Neural-network predictions for known or invented materials:

formula, symmetry, case, theory, remark, result
melt-quenched amorphous 48.8SiO2–22La2O3–29.3MgO (mol%), -, -, ML-DFT (r2SCAN), a learned potential made the glass, ΔEf -3.27 eV per atom
Li2SnS2, "P-3m1, trigonal", -, ML-DFT (r2SCAN), -, effective mass of holes 0.63 m_e
cubic double perovskite Pb2InNbO6, -, "La at the Pb position (LaPb), growth conditions giving the lowest defect formation energy", ML-r²SCAN with HSE06 band edges, further charges may be stable, formation energy ΔEf with the Fermi level at the center of the bandgap -0.23 eV
TiS2, R-3m, interstitial Li, ML-r²SCAN+rVV10 with HSE06 band edges, further charges may be stable, charge-state transition level (0/+1) referenced to the VBM 0.63 eV
double-layer PbBi2Te4, -, -, ML-r²SCAN+rVV10, this method failed a lab check, ideal work of separation 0.307 J/m^2
MgMo6S8(100) surface, "P1, triclinic", -, ML-RPBE, -, ΔE_H (RPBE) 0.18 eV
melt-quenched amorphous 63.5SnO2–19.8In2O3–16.8ZrO2 (mol%), -, -, ML-r²SCAN+rVV10, a learned potential made the glass, density 6.50 g/cc
CH3CoNa3O7V2, "P21/m, monoclinic", -, ML-r²SCAN+rVV10, without LO-TO splitting, ω_max(Γ) 3617 1/cm
PON, "P32, trigonal", -, "ML-HSE06, on the structure from HSEsol", -, HSE06 electronic dielectric constant 2.96
BaIr2SbB, I4mm, -, ML-DFT (r2SCAN), -, plasma frequency 2.79 eV
Sr2PtAl(0001) surface, "R3m, rhombohedral", -, ML-RPBE, -, ΔE_N (RPBE) -0.50 eV
a-B0.9Lu0.1O1.5–GaN interface, -, -, ML-r²SCAN with hybrid band edges, a learned potential made the glass; this method failed a lab check, electron injection barrier 4.29 eV
β-Al0.25In0.5Ga1.25O3/β-AlGaO3 on β-Al1.5In0.5O3(001), -, -, an ML model of a dielectric-dependent hybrid + SOC, this method failed a lab check, ΔEv (β-Al0.25In0.5Ga1.25O3 relative to β-AlGaO3) 0.29 eV
melt-quenched amorphous 68.5B2O3–11.7Y2O3–19.8SnO2 (mol%), -, -, ML-r²SCAN+rVV10, a learned potential made the glass, tensile modulus 61 GPa
Sc3Si5–InGaP2(001) interface, -, -, ML-DFT (r2SCAN), -, interface energy -0.02 J/m^2
a-Sc0.7Hf0.3O1.65–In2AsP interface, -, -, ML-r²SCAN with hybrid band edges, a learned potential made the glass; this method failed a lab check, electron injection barrier 3.01 eV
In4SnSbTe2, "P2/m, monoclinic", -, ML-r²SCAN+rVV10, -, plasma frequency 5.82 eV
IrO2–ZnO(0001) interface, -, -, ML-DFT (r2SCAN), -, interface energy 1.17 J/m^2
AsHgO2Cl(010) surface, "P21/m, monoclinic", -, ML-r²SCAN+rVV10, -, ionization potential (IP) 7.01 eV
a-Si0.6Nb0.4O2.2–4H-SiC interface, -, -, ML-r²SCAN with hybrid band edges, a learned potential made the glass; this method failed a lab check, electron injection barrier 0.69 eV
film of P63/m Ca5P3O12F(0001) on R-3m Y2C(10-14), -, -, ML-r²SCAN+rVV10, this method failed a lab check, work of separation W_sep 1.14 J/m^2
"Pnma GeS(001) covered by P63/mmc Mg(10-11), fit 3", -, -, ML-r²SCAN+rVV10 with HSE06 band edges, this method failed a lab check, Schottky barrier height for electrons 0.90 eV
KCu7W8O32(30-1) surface, "C2, monoclinic", -, ML-r²SCAN+U+rVV10, -, ionization potential (IP) 7.13 eV
Hf3FeB5, "P-62m, hexagonal", -, ML-DFT (r2SCAN), -, resistivity ρ at 300 K 28.2 μΩ cm